A fitted model's guesses for possibly hypothetical materials.

ML-DFT-r2SCAN run on Hf2Ta2SnSb5 (P-4m2) finished: elastic stiffness C44 = 60.5 GPa
ML-DFT-r2SCAN run on CaZn5 intermetallic (P6/mmm) finished: elastic stiffness C44 = 47.5 GPa
ML-r2SCAN+rVV10 run on Ge14H18N12O8Zn (P-1) finished: elastic stiffness C44 = 12.6 GPa
ML-DFT-r2SCAN run on NbAu5 intermetallic (Cmmm) finished: elastic stiffness C44 = 43.2 GPa
ML-DFT-r2SCAN run on YMgScZrO6 (R3) finished: elastic stiffness C44 = 78.0 GPa
ML-DFT-r2SCAN run on Mg3Au2Zn (P-3m1) finished: elastic stiffness C44 = 26.8 GPa
ML-r2SCAN+rVV10 run on Sr2CaLaSe4 (strontium calcium lanthanum selenide) (P2/m) finished: elastic stiffness C44 = 47.5 GPa
ML-DFT-r2SCAN run on HfTa2Sn intermetallic (P2_1/m) finished: elastic stiffness C44 = 73.3 GPa
ML-r2SCAN+rVV10 run on C16H30I2O4 (C2) finished: elastic stiffness C44 = 5.0 GPa
ML-DFT-r2SCAN run on NbGe6Pt4Au (I4/mmm) finished: elastic stiffness C44 = 36.7 GPa
ML-DFT-r2SCAN run on HfRhAu2 intermetallic (P4/mmm) finished: elastic stiffness C44 = 80.1 GPa
ML-DFT-r2SCAN run on Dy4RhGa12 intermetallic (Im-3m) finished: elastic stiffness C44 = 61.6 GPa
ML-r2SCAN+rVV10 run on TlIn12Ga7FeH3Br4 (P-1) finished: elastic stiffness C44 = 12.4 GPa
ML-DFT-r2SCAN run on Ti5Sr intermetallic (C2/m) finished: elastic stiffness C44 = 36.8 GPa
ML-r2SCAN+U run on Ba2CrTaO6 (Fm-3m) finished: elastic stiffness C44 = 115.7 GPa
ML-DFT-r2SCAN run on CaTi6Co4Pd intermetallic (P4_2/nmc) finished: elastic stiffness C44 = 49.0 GPa
ML-DFT-r2SCAN run on MnRuPt4 (C2/m) finished: elastic stiffness C44 = 114.3 GPa
ML-DFT-r2SCAN run on In3Sn intermetallic (P4/mmm) finished: elastic stiffness C44 = 3.7 GPa
ML-DFT-r2SCAN run on Pd6NbZn intermetallic (I4/mmm) finished: elastic stiffness C44 = 90.4 GPa
ML-r2SCAN+rVV10 run on GeHf6Te10 (R-3m) finished: elastic stiffness C44 = 21.8 GPa
ML-DFT-r2SCAN run on LaTh3C4 (lanthanum thorium carbide) (Pm-3m) finished: elastic stiffness C44 = 65.9 GPa
ML-DFT-r2SCAN run on ordered Zr0.5Ti1.5Sb (I4mm) finished: elastic stiffness C44 = 38.4 GPa
ML-r2SCAN+rVV10 run on Ga2BiSb (P-4m2) finished: elastic stiffness C44 = 36.3 GPa
ML-DFT-r2SCAN run on VAu6Ag (P4/mmm) finished: elastic stiffness C44 = 35.1 GPa